Surrogate-model predictions

P4/mbm Mo3B2(201) on Fm-3m Co2MnSn(110) was studied in ML-r2SCAN+rVV10, where its W_sep equals 4.37 J m-2.
Within ML-r2SCAN+rVV10, the HoHg(111) [Pm-3m]/Ru₇B₃(11-20) [P6₃mc] interface is found to have a W_sep of 3.82 J m-2.
Within ML-r2SCAN+rVV10, the NaI(110) [Fm-3m]/ZnTe(110) [F-43m] interface is found to have a W_sep of 0.5 J m-2.
Within ML-r2SCAN+rVV10, the Co(0001) [P6₃/mmc]/In₄Se₃(010) [Pnnm] interface (remark: this method failed a lab check: work of separation) is found to have a W_sep of 0.87 J m-2.